Machine-learning estimates for materials that may not exist:

ML-r²SCAN predicts that Ti8S9 [R-3m, #166] has a predicted Eg of 0.00 eV.